Surrogate-model predictions

Pm-3m YPd3(111) on P-3m1 Sb2Te(0001) | estimated r²SCAN+rVV10 | W_sep 1.64 J m-2
Fm-3m Pd(111) on P-3m1 Pr2O2Se(01-11) | estimated r²SCAN+rVV10 (remark: this method failed a lab check: work of separation) | W_sep 1.74 J m-2
Mo₂GaC(0001) (P6₃/mmc)/YPt₂(111) (Fd3̄m) interface | estimated r²SCAN+rVV10 | W_sep 4.52 J m-2
Na(110) coating on YTaO₄(010) | estimated r²SCAN+rVV10 (remark: this method failed a lab check: a work of adhesion's change between two substrates) | W_sep 0.66 J m-2
TiGa₃(101) (I4/mmm)/SrO₂(001) (I4/mmm) interface | estimated r²SCAN+rVV10 (remark: this method failed a lab check: work of separation) | W_sep 4.17 J m-2
Fd-3m C(100) on I4/mmm OsAl2(001) | estimated r²SCAN+rVV10 | W_sep 2.84 J m-2
R-3m Y2C(10-14) on Pnma Ni2Ge(100) | estimated r²SCAN+rVV10 | W_sep 3.13 J m-2
Nb₄AlC₃(0001) (P6₃/mmc)/RuB₂(100) (Pmmn) interface | estimated r²SCAN+rVV10 | W_sep 4.71 J m-2
FeRh(100) (Pm3̄m)/TlF(001) (Pbcm) interface | estimated r²SCAN+rVV10 (remark: this method failed a lab check: work of separation) | W_sep 1.32 J m-2
Nb₃Te(111) (Pm3̄n)/Sr₃GaN₃(0001) (P6₃/m) interface | estimated r²SCAN+rVV10 (remark: this method failed a lab check: work of separation) | W_sep 3.56 J m-2
BeO(112̄0) (P6₃mc)/TeO₃(101̄1) (R3̄c) interface | estimated r²SCAN+rVV10 | W_sep 1.14 J m-2
P63/mmc Zr(0001) on Fm-3m LiH(100) | estimated r²SCAN+rVV10 (remark: this method failed a lab check: work of separation) | W_sep 1.22 J m-2
Mo₃Si(100) (Pm3̄n)/YNi₂(100) (Fd3̄m) interface | estimated r²SCAN+rVV10 | W_sep 4.35 J m-2
CoGa(110) (Pm3̄m)/ZnGeAs₂(110) (I4̄2d) interface | estimated r²SCAN+rVV10 (remark: this method failed a lab check: work of separation) | W_sep 1.65 J m-2
P42/mnm IrO2(110) on Pm-3m Cu3Au(111) | estimated r²SCAN+rVV10 | W_sep 2.08 J m-2
LaSn₃(100) (Pm3̄m)/BaNiF₆(112̄0) (R3̄m) interface | estimated r²SCAN+rVV10 (remark: this method failed a lab check: work of separation) | W_sep 3.79 J m-2
P63/mmc TiSe(10-10) on I-42m Ag2ZnSnS4(001) | estimated r²SCAN+rVV10 (remark: this method failed a lab check: work of separation) | W_sep 0.39 J m-2
MoSi₂(110) (I4/mmm)/MoB(001) (I4₁/amd) interface | estimated r²SCAN+rVV10 | W_sep 4.21 J m-2
ZrPtGe(100) (Pnma)/PtS(110) (P4₂/mmc) interface | estimated r²SCAN+rVV10 (remark: this method failed a lab check: work of separation) | W_sep 3.91 J m-2
P-3m1 La2O3(01-11) on Fm-3m Li2Te(111) | estimated r²SCAN+rVV10 | W_sep 0.7 J m-2
Pt(100) (Fm3̄m)/CaZrO₃(100) (Pnma) interface | estimated r²SCAN+rVV10 (remark: this method failed a lab check: work of separation) | W_sep 1.83 J m-2
LaPt₂(110) (Fd3̄m)/CaNb₂O₆(100) (Pbcn) interface | estimated r²SCAN+rVV10 (remark: this method failed a lab check: work of separation) | W_sep 1.75 J m-2
Cmcm ScGe(111) on I4/m Nb4N5(100) | estimated r²SCAN+rVV10 | W_sep 2.05 J m-2
I41/amd Mo2N(100) on P6/mmm NdGa2(10-11) | estimated r²SCAN+rVV10 | W_sep 2.61 J m-2